Values estimated by a neural network (not first-principles results).

Crystal  Space group  Theory  Incompressibility [GPa]
Ba3IrN3  P6_3/m  ML-r²SCAN  51.6